Estimates, from a fitted model

For each compound: ML-estimated formation enthalpy [eV/atom]; ML-estimated highest optical mode frequency [cm⁻¹]; ML-estimated θ_D [kelvin]
BrCl2Cs: -1.27 328 114
CaO12Ti4Zn3: -2.89 778 613
ClH4O4V: -1.36 3313 325
BiAu: -0.04 124 123
ErH3: -0.62 1523 424
Mn6P3.24Ga2.16: -0.49 393 396
CuSSb: -0.22 329 255
Al3Sc5: -0.48 328 422